# Properties predicted by machine learning

[ML-hybrid DFT (HSE06)] Sr₃MgHf₄O₁₂ in Im-3m: estimated band gap = 5.37 eV
[ML-r²SCAN with HSE06's shift] amorphous Ge₀.₉₁Ti₀.₀₉O₂ (remark: a learned potential made the glass; this method failed a lab check): estimated Tauc gap = 5.01 eV